Estimates for ideal, clean interfaces

- Co(0001)/Ni2Si(100) interface: ML-r2SCAN+rVV10 (remark: this method has passed no lab check, and failed one on pairs that react) W_sep 3.7 J m⁻²
- film of NaErS2(10-14) on InP(110): ML-r2SCAN+rVV10 W_sep 0.6 J m⁻²
- P6/mmm YB2(11-20) on P42/mnm SnO2(110): ML-r2SCAN+rVV10 (remark: this method failed a lab check: work of separation) W_sep 2.1 J m⁻²
- film of Ta2B(001) on Li3NbO4(100): ML-r2SCAN+rVV10 (remark: this method failed a lab check: work of separation) W_sep 2 J m⁻²
- film of Hf(0001) on LaCuO3(01-12): ML-r2SCAN+rVV10 W_sep 8.9 J m⁻²
- Pm-3m MgAg(111) on P63/mmc Zr3Al3C5(0001): ML-r2SCAN+rVV10 W_sep 2 J m⁻²
- CoAl(110)/WB(110) interface: ML-r2SCAN+rVV10 (remark: this method has passed no lab check, and failed one on pairs that react) W_sep 3.9 J m⁻²
- P21/c Pt5Se4(001) on Pnnm CuSe2(001): ML-r2SCAN+rVV10 W_sep 0.7 J m⁻²
- film of Tc(10-11) on rhombohedral Ga2O3(01-12): ML-r2SCAN+rVV10 (remark: this method failed a lab check: work of separation) W_sep 2.4 J m⁻²
- film of Ti3B4(001) on Sm2O2S(0001): ML-r2SCAN+rVV10 (remark: this method failed a lab check: work of separation) W_sep 2.2 J m⁻²
- Im-3m W(100) on Pmn21 WTe2(001): ML-r2SCAN+rVV10 W_sep 1.9 J m⁻²
- film of TiGe2(001) on BaMg2Sb2(0001): ML-r2SCAN+rVV10 (remark: this method failed a lab check: work of separation) W_sep 1.5 J m⁻²
- film of NiB(111) on Gd2BiO2(001): ML-r2SCAN+rVV10 W_sep 2.6 J m⁻²
- Fddd TiSi2(001) on R-3c TeO3(0001): ML-r2SCAN+rVV10 (remark: this method failed a lab check: work of separation) W_sep 5.6 J m⁻²
- film of HfH2(112) on WN(0001): ML-r2SCAN+rVV10 W_sep 4.3 J m⁻²
- film of Fe2B(101) on NiSi(011): ML-r2SCAN+rVV10 W_sep 4.2 J m⁻²